Si0.875Ge0.125/Ge on Si(110) was studied in ML-HSE06 with spin–orbit coupling (remark: this method failed a lab check), where its valence band offset E_v(first layer) − E_v(second layer) equals -0.96 eV.
Within ML-r²SCAN, Ti4ZrTh3Ca8O24 [I4/m, tetragonal] is found to have a m_h* of 2.56 m₀.
Hf3Ge2 deposited on AlGaSb2(110) was studied in ML-r2SCAN with HSE06 band edges (remark: this method failed a lab check), where its Schottky barrier to the conduction band equals 0.41 eV.
a Zn(0001) coating on Y2O3(110) (bixbyite type) was studied in ML-r2SCAN+rVV10 with HSE06 band edges, where its Schottky barrier to the conduction band equals 2.13 eV.
Within ML-r²SCAN, InSbSe4 [Cmmm, orthorhombic] (remark: without LO-TO splitting) is found to have a top zone-centre optical mode of 231 cm^-1.
Within ML-r²SCAN, In9PdAu2 [P4/mmm, tetragonal] is found to have an estimated energy gap of 0.00 eV.
Within ML-r2SCAN with HSE06 band edges, Pt on Si's site in La2SiPtO6 [P21/c] (remark: further charges may be stable) is found to have a trap level E_t − E_v (+/0) of 0.66 eV.
SnCsBrF2 [Cm, monoclinic] was studied in ML-HSE, where its high-frequency relative permittivity equals 3.00.
Zr2InN(0001) on an YTaO4(001) substrate was studied in ML-r2SCAN+rVV10 with HSE06 band edges (remark: this method failed a lab check), where its Schottky barrier to the conduction band equals 1.02 eV.
Within ML-r²SCAN, crystalline Pd3Zr on amorphous HfO2 with 7 O/nm² between them (remark: a learned potential made the glass; this method failed a lab check) is found to have an eWF of 4.82 eV.
Within ML-r2SCAN with HSE06's shift, amorphous Ga56In39W5 oxide (remark: a learned potential made the glass; this method failed a lab check) is found to have an estimated optical band gap (Tauc) of 3.01 eV.
Within ML-r2SCAN+rVV10, TmNiSb(110) grown on Cu3VSe4(110) (remark: this method failed a lab check) is found to have a work of separation (WoS) of 1.52 J m⁻².
Within ML-r2SCAN with HSE06 band edges, As on Ge's site in Ru2Ge3 [Pbcn] (remark: further charges may be stable) is found to have a trap level E_t − E_v (+/0) of 0.84 eV.
Within ML-HSE06 with spin–orbit coupling, the InP0.5625As0.4375/Al0.3125Ga0.6875As0.625Sb0.375 heterojunction grown on InP(001) (remark: this method failed a lab check) is found to have a conduction band offset E_c(second layer) − E_c(first layer) of 0.56 eV.
Fe2B(101) on an Ag2SO4(011) substrate was studied in ML-r2SCAN+rVV10 with HSE06 band edges (remark: this method failed a lab check), where its Schottky barrier to the conduction band equals 1.06 eV.
GaLiSi2O6 clinopyroxene [C2/c, monoclinic] was studied in ML-r2SCAN+rVV10, where its heat of formation equals -2.76 eV atom⁻¹.
Cd2ZnMgSe4 [I-42m, tetragonal] was studied in ML-r2SCAN and r2SCAN+rVV10, where its high-frequency relative permittivity equals 5.74.
Within ML-r2SCAN+U and HSE06, FeSbF5 [P-1, triclinic] is found to have a high-frequency relative permittivity of 2.60.
La3N2 [R-3c, rhombohedral] was studied in ML-vdW-DF-cx, where its heat of formation equals -1.17 eV atom⁻¹.
the Al0.875In0.125P/AlAs heterojunction grown on In0.5Al0.5As0.75Sb0.25(001) was studied in ML-HSE06 with spin–orbit coupling (remark: this method failed a lab check), where its valence band offset E_v(first layer) − E_v(second layer) equals -0.16 eV.
glassy silicon boron magnesium oxynitride (B/(Si+B+Mg) = 0.31, Mg/(Si+B+Mg) = 0.16, N/(N+O) = 0.81) was studied in ML-r2SCAN+rVV10 (remark: a learned potential made the glass), where its mass per unit volume equals 2.75 g/cm^3.
A (121)-oriented surface of CeNdO3 [Pnma, orthorhombic] was studied in ML-BEEF-vdW, on RPBE's structures, where its N adsorption energy (BEEF-vdW) equals 0.06 eV.
Within ML-r²SCAN, Tl6Ag3Te2Au3S14 [C2, monoclinic] is found to have an electron effective mass of 0.68 m₀.
A (120)-oriented surface of K4Hf2O2F10 [Pnnm, orthorhombic] (from the bulk band edges) was studied in ML-r2SCAN+rVV10, where its ionization potential (IP) equals 6.31 eV.